ML-r2SCAN+rVV10 predicts that C4H7CsF2N2O2 in P21/c has an electron effective mass m* of 5.4 m_e.
ML-r²SCAN predicts that In4Se3S3 in I4_1md, no. 109 has an electron effective mass m* of 0.230 m_e.
ML-r2SCAN+rVV10 gives Ag3NaTh2S6 in P3, no. 143 an electron effective mass m* of 1.07 m_e.
ML-r²SCAN gives K6Al5Ag4F25 in P1, no. 1 an electron effective mass m* of 0.71 m_e.